# Neural-network predictions for possibly hypothetical materials (not calculations)

compound  symmetry  theory  result
Hf5Sn3/GaAs(001) contact  -  ML-r²SCAN  interface energy 0.00 J/m²
NaCaBrCl4  Pnma, orthorhombic  ML-HSEsol  static permittivity 8.1